Compound  Theory  Remark  Result
Hf0.72Zr0.24Al0.04O0.91N0.71 glass  ML-r2SCAN+rVV10  a learned potential made the glass  Young's modulus 161 GPa
film of Gd2BiO2 (001) [I4/mmm] on AlPO4 (0001) [P3121]  ML-r2SCAN+rVV10 with HSE06 band edges  this method failed a lab check; 4f levels left out  n-type SBH 2.09 eV